Machine-learning estimates, not calculations

| crystal | method | work of separation W_sep [J/m^2] |
|---|---|---|
| CsCl-type TiTc(110) on α-Ti3AlC2(0001) | estimated r2SCAN+rVV10 | 4.64 |